Surrogate-model predictions

When beryllium oxide (11-20) (P6_3mc) on HoNiSb (110) (F-43m) is calculated with ML-r2SCAN+rVV10, the work of separation is 0.7 J/m².

When dysprosium (0001) (P6_3/mmc) on Ru7B3 (0001) (P6_3mc) is calculated with ML-r2SCAN+rVV10, the work of separation is 4.7 J/m².

We ran ML-r2SCAN+rVV10 on argon (110) (Fm-3m) on antimony trisulfide (101) (Pnma) and found that its work of separation is 0.2 J/m².

When I41md NbP(101) on Pm-3m TmTl(110) is calculated with ML-r2SCAN+rVV10, the work of separation is 2.7 J/m².

When cobalt monoboride (210) (Pnma) on pentatitanium trisilicide (10-11) (P6_3/mcm) is calculated with ML-r2SCAN+rVV10, the work of separation is 4.3 J/m².

We ran ML-r2SCAN+rVV10 on Pm-3m Ba3SnO(110) on I4/m Hf5Te4(100) and found that its work of separation is 0.6 J/m².

When tantalum phosphide (103) (I4_1md) on chromium monoboride (111) (Cmcm) is calculated with ML-r2SCAN+rVV10, the work of separation is 2.9 J/m².

We ran ML-r2SCAN+rVV10 on a rhenium (0001) coating on Sr-terminated strontium zirconate (101) (remark: this method failed a lab check: a work of adhesion's change between two substrates) and found that its work of separation is 1.1 J/m².